Properties predicted by machine learning for real and hypothetical materials

We ran ML-r²SCAN, of the electrons alone, at long wavelengths on HfP2O7 in P21/c and found that its birefringence is 0.025.